formula	symmetry	theory	VB1–VB2 splitting in the spin channel of the VBM [eV]
MnFe3Sc2(VO4)6	P1	ML-r2SCAN+U	0.637